Rough figures, taken from calculations and perturbed at random.

Question: For a Cu2HgGeS4(110) [I-42m]/KErTe2(10-14) [R-3m] heterostructure (remark: 4f levels left out), what is the valence band offset of Cu2HgGeS4 with respect to KErTe2 in approximate r2SCAN+rVV10 with HSE06 band edges? Answer: about -0.2 eV.
For a Zn3P2(001) [P42/nmc]/InGaP2(001) [P-4m2] [zincblende (100)] heterostructure, approximate r2SCAN+rVV10 with HSE06 band edges gives the valence band offset of Zn3P2 with respect to InGaP2 as about 0.56 eV.
When a Sr3Ti2O7(001) [I4/mmm]/CuAlTe2(001) [I-42d] heterostructure is treated with approximate r2SCAN+rVV10 with HSE06 band edges, the valence band offset of Sr3Ti2O7 with respect to CuAlTe2 is about 0.2 eV.
Approximate r2SCAN+rVV10 with HSE06 band edges predicts the valence band offset of MgBr2 with respect to PbTiO3 for a MgBr2(0001) [P-3m1]/PbTiO3(100) [Pm-3m] heterostructure to be -1.58 eV.
The value we adopt for the approximate r2SCAN+rVV10 with HSE06 band edges valence band offset of BaS with respect to La2SiO5 of a BaS(100) [Fm-3m]/La2SiO5(010) [P21/c] heterostructure is about 1.30 eV.
